Task: estimate the ML-r2SCAN result for PtBi2Ac2S [P63/mmc].
Answer: formation energy -1.39 eV per atom

Task: estimate the ML-r2SCAN+rVV10 result for Sr6P3S [P21/c].
Answer: formation energy -1.39 eV per atom

Q: What does ML-r2SCAN give for Cs5SbSe4F2 [Amm2]?
A: The electronic permittivity by r2SCAN is 3.23.

Q: What does ML-r2SCAN+rVV10 with HSE06 band edges give for a film of tetragonal TiH2(101) on rhombohedral GeTe(11-20) (remark: this method failed a lab check)?
A: The electron barrier is 0.46 eV.

Q: What does ML-r2SCAN give for amorphous germanium magnesium tantalum oxide (Ge0.49Mg0.41Ta0.1O1.64) (remark: a learned potential made the glass)?
A: The formation energy is -2.50 eV/atom.

Q: What does ML-r2SCAN give for InRu5Si4 [P4/mmm]?
A: The shear modulus is 96 GPa.

Q: What does ML-r2SCAN give for a (010) slab of AcLaN2 [Pmn21]?
A: The surface energy is 0.76 J/m².

Q: What does ML-r2SCAN give for a (102) slab of Ga2HgSiP4 [I-42m]?
A: The ionization energy is 5.58 eV.

Q: What does ML-r2SCAN give for MoMnSr2O6 [R3]?
A: The shear modulus is 48.6 GPa.

Q: What does ML-r2SCAN with HSE06 band edges give for a vanadium atom occupying a Dy lattice site in DySi3N5 [P212121] (remark: further charges may be stable; 4f levels left out)?
A: The transition level above valence band (+1/0) is 1.05 eV.

Q: What does ML-HSE06 with spin–orbit coupling give for an AlAs0.625P0.375/In0.0625Al0.1875Ga0.75As heterostructure, pseudomorphic on GaAs(001) (remark: this method failed a lab check)?
A: The electron barrier from the first layer into the second is 0.16 eV.

Q: What does ML-r2SCAN+rVV10 give for Bi4In2LaBa2 [C2/m]?
A: The plasma frequency is 2.74 eV.